Estimates from a network trained on simulations for known or invented materials (not calculations).

| compound | space group | method | result |
|---|---|---|---|
| PdGe6N2H18Cl2 | C2/m | ML-r2SCAN + spin-orbit coupling | VB spin-splitting coefficient α 0.0000 eV Å |
| orthorhombic Li2ReN3 | Cmcm | ML-r2SCAN shifted to the HSE06 gap | 589 nm birefringence 0.65 |
| orthorhombic Cu2CaGeSe2S2 | Pmn21 | ML-DFT (r2SCAN) | square of the largest thickness-shear coupling factor k 5.0 % |
| monoclinic CdSnS2 | P21/c | ML-r2SCAN+rVV10 | Debye temp. (from avg. phonon frequency) 302 K |